Properties predicted by machine learning for known or invented materials

[ML-r2SCAN meta-GGA] CaN4SrTi2 (space group P4mm, No. 99): hole mass = 0.75 m_0
[ML-r2SCAN+rVV10] a-As34Te41Se25 (at.%) (remark: a learned potential made the glass): Young's modulus (Y) = 17.4 GPa
[ML-r2SCAN meta-GGA] NaAgGe2F10 (space group P4/mbm) (remark: without LO-TO splitting): highest-frequency Γ mode without LO–TO splitting = 706 cm-1
[ML-r2SCAN meta-GGA] Ba4Bi2Se (space group I-42d, No. 122): optical dielectric constant calculated with r2SCAN = 8.9
[ML-r2SCAN meta-GGA] F6GaMgNa (space group P42nm, No. 102): hole mass = 6.7 m_0
[ML-r2SCAN+rVV10] ML α-In2Se3 (octahedral In down) supported on NbN (100): unrelaxed separation energy per unit area = 1.88 J m-2
[ML-r2SCAN meta-GGA] ScAuZn3 (space group P21/m): formation energy from the elements = -0.39 eV per atom
[ML-r2SCAN meta-GGA] Sr2La2O5 (space group Cmce), (110) surface: IP = 4.33 eV
[ML-r2SCAN meta-GGA] LiNiSr (space group P-62m, No. 189): formation energy from the elements = 0.08 eV per atom
[ML-HSE06 hybrid DFT] BaCaCdP2 (space group Cmc21, No. 36): estimated E_gap = 1.44 eV
[ML-r2SCANh] ZnCd2In6Te3Se9 (space group Imm2): estimated E_gap = 1.46 eV
[ML-r2SCAN meta-GGA] amorphous Hf44Zr26Al19Zn11 oxide (remark: a learned potential made the glass): static relative permittivity = 18.2
[ML-r2SCAN+rVV10 with HSE06 band edges] ML WSe2 supported on Zn (0001) (remark: this method failed a lab check): n-type SBH = 0.72 eV
[an ML model of the study of adsorption in HSE06+D4 (starting from r2SCAN's structures)] CaNTi (100) (space group Cmmm, No. 65): adsorption energy of nitrogen from HSE06 with the D4 dispersion correction = -1.79 eV
[ML-r2SCAN meta-GGA] Al3Mo on a SiO2 substrate (remark: a learned potential made the glass; this method failed a lab check): effective workfunction Φ_eff = 4.00 eV
[ML-r2SCAN+rVV10] Mn3O18Te3Y2 (space group P321, No. 150): electron effective mass = 7.7 m_0